bilayer Nb2LiF12 was studied in ML-r2SCAN+rVV10 (remark: this method failed a lab check), where its work of separation equals 0.278 J/m². Within ML-r2SCAN, Mg2Pt3In2 in R-3m is found to have a formation energy of -0.72 eV/atom.